A fitted model's guesses for real and hypothetical materials (not first-principles results)

ML-r²SCAN and r²SCAN+rVV10 run on BaLaAs₂ (space group P6̄2m) finished: electronic part of the relative permittivity (ε_el) = 9.6
ML-r²SCAN+rVV10 run on Pd₄PtIn₂Al (space group Pbam) finished: estimated E_gap = 0.00 eV
ML-r²SCAN with HSE06 band edges run on MnB₂O₄ (space group Pbcn), oxygen interstitial (Oᵢ) (remark: further charges may be stable) finished: (0/1+) defect level above the top of the valence band = 0.65 eV
ML-r2SCAN run on LiPd₂O₄ (110) (space group I4₁/amd) finished: surface energy γ = 0.97 J m-2